Approximate values from a learned model for real and hypothetical materials (not simulated directly).

ML-r2SCAN predicts that Sr2Eu6I3BrCl12 (#2) has a phonon free energy at 200 K of -14.5 meV atom⁻¹.
ML-r²SCAN+rVV10 gives MnW3Se8 (#187) a phonon free energy at 200 K of 14.1 meV atom⁻¹.